Machine-learning estimates, not calculations

baddeleyite-type HfO2, complex of a Re_Hf substitution and a Li_i interstitial / ML-estimated HSE06 (remark: shallow levels aren't counted) / location of ε(+3/+2) above the valence band edge: 2.38 eV